Q: What does ML-r²SCAN+rVV10 give for Sr4SiAs4 (P4_2/nmc)?
A: The distance to the next conduction band is 0.21 eV.

Q: What does ML-r²SCAN give for Ra2BiSbO6 (R-3)?
A: The hole polaron mass is 1.78 m_e.